Machine-learning estimates, not calculations

When hexagonal beryllium (0001) grown on tetragonal ditungsten boride (101) is calculated with surrogate r2SCAN+rVV10, the work of separation is 4.6 J/m².
We ran surrogate r2SCAN+rVV10 on bcc tantalum (100) grown on hexagonal holmium (10$\bar{1}$1) and found that its work of separation is 3.3 J/m².
We ran surrogate r2SCAN+rVV10 on Sc(0001) on TaN(001) (rock salt structure) (remark: this method has passed no lab check, and failed one on pairs that react) and found that its work of separation is 3.2 J/m².
When orthorhombic RbO (001) grown on hexagonal cadmium sulfide (11$\bar{2}$0) is calculated with surrogate r2SCAN+rVV10, the work of separation is 0.3 J/m².
When hexagonal nickel antimonide (0001) grown on rock-salt terbium nitride (100) is calculated with surrogate r2SCAN+rVV10 (remark: this method failed a lab check: work of separation), the work of separation is 2.3 J/m².
We ran surrogate r2SCAN+rVV10 on α-Ti$_{3}$AlC$_{2}$ (0001) grown on 4H silicon carbide (0001)B (remark: this method failed a lab check: work of separation) and found that its work of separation is 6.3 J/m².
We ran surrogate r2SCAN+rVV10 on cubic lanthanum monoselenide (100) grown on cubic V$_{3}$Sb (100) and found that its work of separation is 1.8 J/m².
When tetragonal diiron boride (001) grown on cubic V$_{3}$Sn (100) is calculated with surrogate r2SCAN+rVV10, the work of separation is 5.1 J/m².